Every entry in this file is a machine-learned estimate of what the listed functional would return, not a calculated or measured result. Some random noise has been added.

Modelling a single Ti interstitial at the Si(001) face beneath a layer of Rh (fcc) (remark: an idealized interface) with ML-predicted r2SCAN, one finds that the interfacial dopant segregation energy is -2.7 eV.
With exchange and correlation described by ML-predicted r2SCAN, the dopant segregation energy (best interface site relative to the semiconductor interior, negative if the interface is preferred) for the Ga_Si substitutional defect where EuSi2 (ThSi2 type) meets Si(110) (remark: an idealized interface) is -1.5 eV.
ML-predicted r2SCAN puts the solute segregation energy (energy with the dopant at its preferred interface site less that with it in the semiconductor) for Ga on the Si sublattice at the buried interface of Y-covered SiGe(001) (remark: an idealized interface) at about -1.18 eV.
If ML-predicted r2SCAN is used for Bi on a host lattice site at the boundary between Si(111) and a film of Cu (remark: an idealized interface), the resulting segregation energy per dopant atom is -0.7 eV.
For one Te atom in place of a host Si atom at an interface site in the amorphous Zr0.7La0.3O1.85/Si(001) stack (remark: an idealized interface; a learned potential made the glass), ML-predicted r2SCAN gives the minimum segregation energy (interface minus semiconductor interior, at the most favourable site) as about -0.42 eV.
The predicted minimum segregation energy (interface minus semiconductor interior, at the most favourable site) for C at an interstitial site in the interfacial region of SrSi/SiGe(110) (remark: an idealized interface), using ML-predicted r2SCAN, is -2.0 eV.
The ML-predicted r2SCAN number for the segregation energy (minimum dopant energy over interface sites minus its energy within the semiconductor) of an interstitial Li atom at the interface between Sr5Ge3 and Si(110) (remark: an idealized interface) is about -0.3 eV.
The ML-predicted r2SCAN segregation energy (dopant energy at the best interface site minus that inside the semiconductor) for interstitial Ni at the junction of RhIn and Si(001) (remark: an idealized interface) is -1.3 eV.
Within ML-predicted r2SCAN, the dopant segregation energy (positive if the dopant prefers the semiconductor interior to every interface site) for the amorphous Zr0.8Sc0.2O1.9/Ge(001) interface with Na at an interstitial site (remark: an idealized interface; a learned potential made the glass) comes to -2.6 eV.
In this work, the segregation energy for the Sc/Ge(001) heterointerface hosting a single N interstitial (remark: an idealized interface) at the ML-predicted r2SCAN level is -3.06 eV.
